Surrogate-model predictions

formula & symmetry & case & functional & remark & result \\
\hline
bixbyite Sc2O3 & - & Te_O–V_O pair carrying total charge +2 & ML-r2SCAN & - & kinetic barrier to long-range diffusion 2.36 eV \\
rutile SnO2 & - & Lu_Sn-Sc_Sn pair & estimated HSE06 & - & charge-conserving binding energy for Lu_Sn(-1) + Sc_Sn(0) → Lu_Sn–Sc_Sn(-1) 0.43 eV \\
wurtzite GaN & - & P_Ga substitution next to silicon in place of one gallium atom & ML-HSE06 & - & binding energy (positive if they attract) (P_Ga(0) + Si_Ga(+1) → P_Ga–Si_Ga(+1)) 0.33 eV \\
polar orthorhombic HfO$_{2}$ & Pca2$_{1}$, #29 & interstitial vanadium neighboring Be substituting for Hf & estimated HSE06 hybrid DFT & shallow levels aren't counted & (-/2-) CTL above the VBM 4.83 eV \\
diamond cubic Si & Fd-3m & Cr_i-H_i complex & ML-estimated HSE06 & shallow levels aren't counted & (+1/0) level measured from the valence band maximum 0.24 eV \\
MoS2 & - & I interstitial, q = -1, bulk 2H & ML-predicted r2SCAN & - & rate-limiting migration barrier 1.06 eV \\
h-BN & - & Mg on B's site next to Zr on B's site & ML-predicted HSE06 & - & energy lowering upon pairing, Mg_B(-1) + Zr_B(+1) → Mg_B–Zr_B(0) 1.58 eV \\
hexagonal La2O3 & P-3m1 & Br atom occupying an O site paired with Ge replacing a La atom & surrogate HSE06 & - & neutral-state association energy 3.15 eV \\
monoclinic ZrO2 & - & Li at an interstitial site adjacent to the S_O substitutional defect & surrogate HSE06 & shallow levels aren't counted & +1/0 thermodynamic level (from VBM) 4.94 eV \\
TaN & P-6m2 & Br(Ta) diffusing via V(Ta), WC-type & estimated r2SCAN & - & kinetic barrier to long-range diffusion 3.56 eV \\
anatase TiO2 & - & vacancy of Ti next to interstitial Cu & ML-predicted HSE06 & shallow levels aren't counted & energy of the +2/+1 transition above the valence band top 1.45 eV \\
β-Si3N4 & - & strontium in place of one silicon atom next to a titanium atom occupying a silicon site & ML-estimated HSE06 & - & complex binding energy with E_F at mid-gap 0.39 eV \\
rhombohedral LaAlO3 & - & Pd_int(+2) & ML-predicted r2SCAN & - & migration barrier 2.38 eV \\
quartz (SiO$_{2}$) & P3$_{2}$21 & defect pair of P replacing Si and vanadium in an interstitial position & ML-estimated hybrid DFT (HSE06) & - & E$_{b}$ (E$_{F}$ at the VBM, positive if bound) -1.81 eV \\
wurtzite BeO & - & C substituting for Be directly beside one C atom in place of a host O atom & surrogate HSE06 & - & energy lowering upon pairing, C_Be(+2) + C_O(+2) → C_Be–C_O(+4) 0.41 eV \\
diamond & - & C-site Bi with an adjacent C vacancy in charge state +1 & ML-estimated r2SCAN & - & activation energy for migration 10.96 eV \\
bulk 2H-WSe2 & - & Sb on W's site next to Ta on W's site & estimated HSE06 & - & binding energy (positive if they attract) (Sb_W(-1) + Ta_W(-1) → Sb_W–Ta_W(-2)) -0.49 eV \\
fluorite CaF2 & - & Cd_Ca-Mg_Ca complex & surrogate HSE06 & shallow levels aren't counted & transition level above valence band (+2/+1) 0.64 eV \\
alpha-Al2O3 & - & Ag_Al-Mn_i pair & ML-HSE06 & - & reaction energy gain for Ag_Al(-2) + Mn_i(0) → Ag_Al–Mn_i(-2) 0.54 eV \\
quartz-type GeO2 & - & nearest-neighbor pair of an extra, interstitial Be atom and a La_Ge substitution & surrogate HSE06 & - & binding energy (positive if they attract) (La_Ge(0) + Be_i(+2) → La_Ge–Be_i(+2)) 1.07 eV \\
4H-SiC & P63mc & nearest-neighbor pair of antimony on the carbon site and fluorine on the carbon site & ML-estimated HSE06 & shallow levels aren't counted & ε(+1/0) above the valence band maximum 2.49 eV \\
GaAs & - & mobile interstitial W, q = +2, zinc-blende & surrogate r2SCAN & - & migration barrier 1.3 eV \\
zinc-blende InP & - & single S atom replacing P paired with Na on the In sublattice at nearest-neighbour distance & ML-HSE06 & shallow levels aren't counted & energy of the 0/-1 transition above the valence band top 0.12 eV \\
NiSi2 & Fm-3m & C_Ni–V_Ni complex, fluorite-type & ML-r2SCAN & - & migration barrier 2.8 eV \\
ZnTe & F-43m & C on interstitial sites, q = 0, zinc-blende & surrogate r2SCAN & - & diffusion barrier 0.59 eV \\
zinc-blende GaP & - & As_i [0] & surrogate r2SCAN & - & activation energy for migration 0.56 eV \\
litharge-type SnO & - & mobile interstitial Pd in the +2 charge state & ML-estimated r2SCAN & - & energy barrier for diffusion (excluding formation) 0.86 eV \\
HfZrO4 & Pc & nearest-neighbor pair of a Si_Hf substitution and a boron atom occupying a zirconium site, an ordered alloy & estimated HSE06 & - & binding energy (attraction positive) for B_Zr(-1) + Si_Hf(-2) → B_Zr–Si_Hf(-3) 0.49 eV \\
hafnon, HfSiO4 & - & substitutional Re on the Hf site next to the Zn_Si substitutional defect & ML-estimated HSE06 & - & equilibrium binding energy at the conduction band's bottom -1.93 eV \\
wurtzite AlN & - & Mo_Al-V_Al pair, q = 0 & ML-r2SCAN & - & migration barrier 3.13 eV \\
zinc-blende ZnSe & F-43m & complex of substitutional chlorine on the selenium sublattice and substitutional germanium on the zinc sublattice & ML-estimated HSE06 & - & association energy for Cl_Se(+1) + Ge_Zn(0) → Cl_Se–Ge_Zn(+1) 0.67 eV \\
wurtzite ZnO & - & substitutional Mn on the Zn site directly beside interstitial Cl & ML-HSE06 & shallow levels aren't counted & (+2/+1) level measured from the valence band maximum 0.39 eV \\